1. Fd-3m YRh2(111) on Pbcn CaTa2O6(010): ML-r2SCAN+rVV10 with HSE06 band edges (remark: this method failed a lab check) n-type Schottky barrier 1.2 eV
2. CrMn4SeO5F7 [#9], T/K = 300: ML-r2SCAN+U phonon thermal conductivity of the isotopically pure crystal 2.6 W/m·K
3. Ca3CdFe2(CO3)6 [P-1]: ML-r2SCAN+U shear elastic modulus 35 GPa
4. amorphous Ta73Ni24Na3 alloy: ML-r2SCAN meta-GGA (remark: a learned potential made the glass) formation energy per atom 0.1 eV atom⁻¹
5. amorphous Ti72Si28 oxide: ML-r2SCAN meta-GGA (remark: a learned potential made the glass) predicted band gap (tail states included) 2.9 eV
6. Ag2Se [I4132]: ML-r2SCAN and r2SCAN+rVV10 static ε_r 17
7. Ti3Ta on amorphous HfSiO4: ML-r2SCAN meta-GGA (remark: a learned potential made the glass) ideal work of separation with unrelaxed surfaces 3.2 J/m^2
8. LiCaGeO4H [#4]: ML-r2SCAN meta-GGA effective mass of holes 7 m_e
9. Ga2Ag2TeSe3 [#5]: ML-r2SCAN+rVV10 E_form -0.4 eV atom⁻¹
10. amorphous Si34Sr31Y22Sc13 oxide: an ML model of a learned potential ρ_mass 3.9 g/cm^3
11. AlScCaSiO6 [#1]: ML-r2SCAN meta-GGA CBM effective mass 8 m_e
12. CSnTe [#129]: ML-r2SCAN meta-GGA predicted bandgap energy 0.0 eV
13. AgSbPdAu6 [#187], neutral vacancy on the Au sublattice, Au-rich conditions: ML-r2SCAN meta-GGA formation enthalpy 0.2 eV
14. (100)-oriented Ni9Al3Ca3Sr2 surface [#225]: ML-r2SCAN meta-GGA work function φ 2.9 eV
15. amorphous Fe56Co33B11 alloy: ML-r2SCAN meta-GGA (remark: a learned potential made the glass) mass density ρ_m 7.9 g/cm^3
16. Na(110)/monoclinic tungsten trioxide-type WO3(010): ML-r2SCAN+rVV10 with HSE06 band edges n-type Schottky barrier -0.1 eV
17. Ti4ScN4 [#12], neutral vacancy on the N sublattice, N-rich conditions: ML-r2SCAN meta-GGA formation enthalpy 4.0 eV
18. Cmcm ScGe2(021) on C2/c Bi2Se3O10(110): ML-r2SCAN+rVV10 with HSE06 band edges (remark: this method failed a lab check) n-type Schottky barrier 1.3 eV
19. Bi2Ti7ScTh10BaP12 [#194]: ML-r2SCAN meta-GGA shear elastic modulus 54 GPa
20. K2GeTe2S [#2]: ML-HSE06 hybrid DFT predicted bandgap energy 2.0 eV
21. bcc W, dilute B dopant: ML-r2SCAN meta-GGA heat of solution with respect to the pure elemental solute 1.0 eV
22. junction between Ag0.5K0.5SbO3 and PbHfO3, strained to PbHf0.5Ti0.5O3 (001): an ML model of a dielectric-dependent hybrid with spin–orbit coupling (remark: this method failed a lab check) valence band offset of K0.5Ag0.5SbO3 with respect to PbHfO3 -0.5 eV
23. Cu2O [#224], H interstitial: ML-r2SCAN with HSE06 band edges (remark: further charges may be stable) donor level (+/0) above E_v 0.7 eV
24. YBr2 [#164]: ML-r2SCAN+U+rVV10 and HSE06 static ε_r 8